Predictions of a model fitted to DFT for real and hypothetical materials (not calculations).

80SiO2-20CaO glass (mol%) / ML-r²SCAN with HSE06's shift (remark: a learned potential made the glass; this method failed a lab check) / predicted optical band gap (Tauc) 6.84 eV
51.5Al2O3-39.4HfO2-9.1SiO2 glass (mol%) / ML-r²SCAN with HSE06's shift (remark: a learned potential made the glass; this method failed a lab check) / predicted optical band gap (Tauc) 5.95 eV
amorphous Ni65Al35 oxide / ML-r²SCAN with HSE06's shift (remark: a learned potential made the glass; this method failed a lab check) / predicted optical band gap (Tauc) 4.18 eV
amorphous B50Si50 oxynitride with 24% N / ML-r²SCAN with HSE06's shift (remark: a learned potential made the glass; this method failed a lab check) / predicted optical band gap (Tauc) 5.56 eV
80GeO2-20ZnO glass (mol%) / ML-r²SCAN with HSE06's shift (remark: a learned potential made the glass; this method failed a lab check) / predicted optical band gap (Tauc) 4.04 eV
Sb43Mg5Se52 glass / ML-r²SCAN with HSE06's shift (remark: a learned potential made the glass; this method failed a lab check) / predicted optical band gap (Tauc) 1.12 eV
59.3La2O3-17.7Al2O3-23BaO glass (mol%) / ML-r²SCAN with HSE06's shift (remark: a learned potential made the glass; this method failed a lab check) / predicted optical band gap (Tauc) 4.99 eV
Si34Ga26Se40 glass / ML-r²SCAN with HSE06's shift (remark: a learned potential made the glass; this method failed a lab check) / predicted optical band gap (Tauc) 1.43 eV
amorphous Ta93N7 oxide / ML-r²SCAN with HSE06's shift (remark: a learned potential made the glass; this method failed a lab check) / predicted optical band gap (Tauc) 4.50 eV
88.3HfO2-6.7Bi2O3-5In2O3 glass (mol%) / ML-r²SCAN with HSE06's shift (remark: a learned potential made the glass; this method failed a lab check) / predicted optical band gap (Tauc) 4.40 eV
Ge14S27Hf59 glass / ML-r²SCAN with HSE06's shift (remark: a learned potential made the glass; this method failed a lab check) / predicted optical band gap (Tauc) 2.82 eV
Al0.9La0.06Nb0.04O1.008N0.354 glass / ML-r²SCAN with HSE06's shift (remark: a learned potential made the glass; this method failed a lab check) / predicted optical band gap (Tauc) 4.31 eV
Si48Sb35Nb17 glass / ML-r²SCAN with HSE06's shift (remark: a learned potential made the glass; this method failed a lab check) / predicted optical band gap (Tauc) 1.11 eV
Si0.88Zr0.09Ga0.03O0.409N1.051 glass / ML-r²SCAN with HSE06's shift (remark: a learned potential made the glass; this method failed a lab check) / predicted optical band gap (Tauc) 3.68 eV
amorphous As40Se56S4 / ML-r²SCAN with HSE06's shift (remark: a learned potential made the glass; this method failed a lab check) / predicted optical band gap (Tauc) 1.57 eV
Sc0.92Al0.08O0.629N0.581 glass / ML-r²SCAN with HSE06's shift (remark: a learned potential made the glass; this method failed a lab check) / predicted optical band gap (Tauc) 3.34 eV